Estimates for ideal, clean interfaces

At the surrogate r2SCAN+rVV10 level, Fm-3m Rh2P(100) on Pnma GdScO3(001) (remark: this method failed a lab check: work of separation) shows a work of separation of 2.22 J/m². At the surrogate r2SCAN+rVV10 level, a Co₂FeSi(100)/AlGaAs₂(112) [zincblende (110)] junction (remark: this method failed a lab check: work of separation) shows a work of separation of 2.18 J/m². At the surrogate r2SCAN+rVV10 level, a Sr₄As₂O(001)/Cu₃NbS₄(100) junction shows a work of separation of 1.09 J/m². At the surrogate r2SCAN+rVV10 level, a ScAl₃(100)/ZnF₂(100) junction (remark: this method failed a lab check: work of separation) shows a work of separation of 1.79 J/m². At the surrogate r2SCAN+rVV10 level, a TaRu(110)/FeGa₃(001) junction (remark: this method failed a lab check: work of separation) shows a work of separation of 3.64 J/m². According to surrogate r2SCAN+rVV10, a Ni(111) coating on Si₂N₂O(010) (sinoite structure) (remark: this method failed its lab check) has a work of separation of 2.46 J/m². According to surrogate r2SCAN+rVV10, a NbIr(101)/Ho₂O₂Se(011̄1) junction (remark: this method failed a lab check: work of separation) has a work of separation of 1.8 J/m². According to surrogate r2SCAN+rVV10, a Pt(111) coating on TaN-terminated Ta₂N(112̄1) (ε-Fe2N structure) (remark: this method has passed no lab check, and failed one on pairs that react) has a work of separation of 5.04 J/m². According to surrogate r2SCAN+rVV10, a MgTiO₃(011̄2)/IrF₃(011̄2) junction has a work of separation of 2.2 J/m². According to surrogate r2SCAN+rVV10, Pm-3m ErMg(111) on R-3m Pt3Te4(0001) has a work of separation of 2.56 J/m². At the surrogate r2SCAN+rVV10 level, P21/c MoO2(010) on I41md NbP(001) shows a work of separation of 3.08 J/m². According to surrogate r2SCAN+rVV10, a RhSi(100)/Tm(0001) junction has a work of separation of 3.76 J/m². According to surrogate r2SCAN+rVV10, a TiO(201̄)/Rh(110) junction has a work of separation of 4.12 J/m². According to surrogate r2SCAN+rVV10, a LiTl(100)/NbO(100) junction has a work of separation of 1.84 J/m². According to surrogate r2SCAN+rVV10, Ibam Ti6Ge5(010) on Fm-3m Pb(111) has a work of separation of 1.63 J/m². At the surrogate r2SCAN+rVV10 level, a Ta₃B₂(110)/NdHg(100) junction shows a work of separation of 3.5 J/m². At the surrogate r2SCAN+rVV10 level, a BaCu₂O₂(100)/K₂SO₄(100) junction shows a work of separation of 0.73 J/m². At the surrogate r2SCAN+rVV10 level, a PrCd(111)/Si(100) junction (remark: this method failed a lab check: work of separation) shows a work of separation of 2.73 J/m². According to surrogate r2SCAN+rVV10, F-43m InAs(111)A on P63/mmc MoS2(0001) has a work of separation of 0.33 J/m². At the surrogate r2SCAN+rVV10 level, a hexagonal Co(0001)/AgAlTe₂(110) junction (remark: this method failed a lab check: work of separation) shows a work of separation of 1.46 J/m². According to surrogate r2SCAN+rVV10, a Ba₃SnO(100)/Rb₂PtC₂(101̄0) junction (remark: this method failed a lab check: work of separation) has a work of separation of 0.62 J/m². According to surrogate r2SCAN+rVV10, a MgI₂(0001)/Rb₂PbCl₆(111) junction has a work of separation of 0.21 J/m². According to surrogate r2SCAN+rVV10, I41/amd Sn(110) on P6/mmm NbB2(0001) has a work of separation of 3.4 J/m². At the surrogate r2SCAN+rVV10 level, a ThGe(100)/BaZnF₄(010) junction (remark: this method failed a lab check: work of separation) shows a work of separation of 0.85 J/m².